Estimates, from a fitted model

Columns: ML-estimated bandgap [eV]; ML-estimated mean atomic volume [Å³]; ML-estimated temperature of fusion [K]; ML-estimated highest optical phonon frequency [wavenumbers]
GdCoTeO6 = 2.61 12.2 1700 733
MgSb2MoO7 = 3.40 14.8 1100 927
C0.99N0.01 = 4.60 6.1 2200 1406
Gd3Ag3WO9 = 3.03 14.3 1500 747
Na2CaB6PbO13 = 3.15 11.6 1100 1433
Mg0.99Zn0.01S = 5.44 17.6 2100 260
Mn0.3Zn2.7S2O9 = 5.44 12.3 1100 1222
Co0.89Hg0.11S = 0.36 15.6 1300 392
CsTeS3 = 2.20 32 700 406
Al0.9In0.1P = 2.46 21 2000 458
SrNaFe4.97Mn0.03O9 = 1.86 12.6 1600 782
CoV1.29Nb0.71O6 = 1.66 11.8 1400 931
Ag2SnTeO6 = 2.09 13.3 1200 762
Li2ZrGeO5 = 5.66 11.3 1700 852
ZrGePbSe4 = 0.93 26 1100 269
PbFe0.11Te0.44Se0.35S0.1 = 0.30 29 1000 120
GaAg(CrO4)2 = 1.77 13.3 960 935
LiGa0.9In0.1Te2 = 2.01 29 940 345
NbHN2 = 2.17 10.0 1400 2180
HfP5 = 0.36 18.2 1400 495
SrSb0.75Bi0.25 = 0.43 35 1500 165
Te(SnS2)2 = 1.78 26 920 346
NaZnGaO3 = 3.87 12.9 1500 697
NdRbAg2Te3 = 1.37 32 1200 159